{"formula": "GdAl₂₃Ge₆O₄₈", "sg": "Pm", "xc": "ML-DFT (r2SCAN)", "me* [mₑ]": 0.50}